Machine-learning estimates, not calculations

According to surrogate r2SCAN+rVV10, orthorhombic Y3Ge4 (001) on top of tetragonal Co2B (101) has a work of separation per unit area of 3.21 J/m^2.
According to surrogate r2SCAN+rVV10, cubic Pt (100) on top of hexagonal YGa2 (10-11) has a work of separation per unit area of 4.54 J/m^2.
At the surrogate r2SCAN+rVV10 level, orthorhombic TiGe2 (001) on top of orthorhombic Ge2ON2 (100) (remark: this method failed a lab check: work of separation) shows a work of separation per unit area of 2.75 J/m^2.
At the surrogate r2SCAN+rVV10 level, tetragonal MoSi2 (101) on top of tetragonal Hf5Te4 (110) shows a work of separation per unit area of 1.61 J/m^2.
At the surrogate r2SCAN+rVV10 level, cubic Co2FeAl (110) on top of orthorhombic PtSi (011) shows a work of separation per unit area of 3.41 J/m^2.
According to surrogate r2SCAN+rVV10, cubic SrTl (110) on top of tetragonal ZrGeO4 (001) (remark: this method failed a lab check: work of separation) has a work of separation per unit area of 0.95 J/m^2.
According to surrogate r2SCAN+rVV10, Pnma Pt2Ge3(100) on Im-3m Cs(110) has a work of separation per unit area of 1.09 J/m^2.
At the surrogate r2SCAN+rVV10 level, monoclinic NbSb2 (20-1) on top of tetragonal LaSF (001) (remark: this method failed a lab check: work of separation) shows a work of separation per unit area of 0.46 J/m^2.